HfTiZn2 [P4/mmm] by ML-r2SCAN => crystal density 9.0 g/cm³